# Properties predicted by machine learning for real and hypothetical materials

Within ML-r2SCAN+U+rVV10, Cs₃Mn₂I₂Br₅ [I4/mmm, tetragonal] is found to have an electron mass (along c) of 2.03 m_e.

Within ML-DFT (r2SCAN), BaCa₂NiO₆ [P2₁/c, monoclinic] is found to have an electron mass (along c) of 8.0 m_e.

K2Na4Al3Tl3O12 [Cmm2] was studied in ML-DFT (r2SCAN), where its electron mass (along c) equals 0.45 m_e.

KRb₄CuP₂ [P6₃/mmc, hexagonal] was studied in ML-r2SCAN+rVV10, where its electron mass (along c) equals 0.236 m_e.

MgLa2CoS5 [I4/mcm] was studied in ML-DFT (r2SCAN), where its electron mass (along c) equals 2.66 m_e.

KMg₂Cr₂F₁₁ [I4/mmm, tetragonal] was studied in ML-r2SCAN+U, where its electron mass (along c) equals 5.6 m_e.

Within ML-DFT (r2SCAN), Ba₃Mg₆Mn₂ZnF₂₄ [C2/c, monoclinic] is found to have an electron mass (along c) of 0.55 m_e.

Within ML-r2SCAN+rVV10, Ba11GaSb9 [Iba2] is found to have an electron mass (along c) of 2.02 m_e.

LiBa₂CuSe₂ [P6̄m2, hexagonal] was studied in ML-r2SCAN+rVV10, where its electron mass (along c) equals 0.97 m_e.

Within ML-r2SCAN+U, Li₂SrMgO₄ [I4̄2m, tetragonal] is found to have an electron mass (along c) of 1.34 m_e.

Within ML-r2SCAN+rVV10, Ag₂SnSeS₂ [Cmc2₁, orthorhombic] is found to have an electron mass (along c) of 0.104 m_e.

Ba₂SrUO₆ [R3, rhombohedral] was studied in ML-DFT (r2SCAN), where its electron mass (along c) equals 42 m_e.

MgCr₂Ta₂S₈ [P1, triclinic] was studied in ML-DFT (r2SCAN), where its electron mass (along c) equals 1.97 m_e.

Within ML-r2SCAN+rVV10, KTlAgCl3 [P21/m] is found to have an electron mass (along c) of 0.68 m_e.

CaSn2Se5 [Pmmn] was studied in ML-r2SCAN+rVV10, where its electron mass (along c) equals 0.45 m_e.

Fe₂Ta₄O₁₃ [C222₁, orthorhombic] was studied in ML-r2SCAN+U, where its electron mass (along c) equals 11.0 m_e.

Within ML-DFT (r2SCAN), Y₂(SiN₂)₃ [R3̄c, rhombohedral] is found to have an electron mass (along c) of 1.13 m_e.

Within ML-DFT (r2SCAN), Y₃CoSbS₇ [P6₃, hexagonal] is found to have an electron mass (along c) of 2.08 m_e.

Within ML-DFT (r2SCAN), Ba₃CaHf₈Mg₄N₁₆ [P2₁/c, monoclinic] is found to have an electron mass (along c) of 0.81 m_e.

TbSmBi₂O₆ [C2, monoclinic] was studied in ML-r2SCAN+U, where its electron mass (along c) equals 0.63 m_e.

Within ML-r2SCAN+rVV10, BaSr₄CeBeS₁₀ [C2, monoclinic] is found to have an electron mass (along c) of 30 m_e.

Cs₃Zn₁₂GaSb₁₀ [C2, monoclinic] was studied in ML-r2SCAN+rVV10, where its electron mass (along c) equals 0.40 m_e.

Within ML-r2SCAN+rVV10, K₂CdBr₃F [Immm, orthorhombic] is found to have an electron mass (along c) of 0.60 m_e.

YGe₂F₁₁ [Ibam, orthorhombic] was studied in ML-DFT (r2SCAN), where its electron mass (along c) equals 0.70 m_e.

TiWN₄H₂ [Pm, monoclinic] was studied in ML-r2SCAN+rVV10, where its electron mass (along c) equals 2.17 m_e.

AlAg9SbRh7S18 [Fdd2] was studied in ML-DFT (r2SCAN), where its electron mass (along c) equals 0.64 m_e.

RbAmCdSe₃ [Cmcm, orthorhombic] was studied in ML-r2SCAN+rVV10, where its electron mass (along c) equals 7.0 m_e.

Sr6InSc(BO3)6 [R-3] was studied in ML-r2SCAN+U, where its electron mass (along c) equals 0.77 m_e.

Ge₂As₈Se₇O₇ [P3̄m1, trigonal] was studied in ML-DFT (r2SCAN), where its electron mass (along c) equals 2.30 m_e.

C₆Li₁₀Cl₄CuN₈ [P2₁/c, monoclinic] was studied in ML-r2SCAN+rVV10, where its electron mass (along c) equals 8.0 m_e.

Within ML-DFT (r2SCAN), Ra₂GaTaO₆ [I4/m, tetragonal] is found to have an electron mass (along c) of 1.67 m_e.

BaNp(PO₄)₂ [C2/c, monoclinic] was studied in ML-DFT (r2SCAN), where its electron mass (along c) equals 14.3 m_e.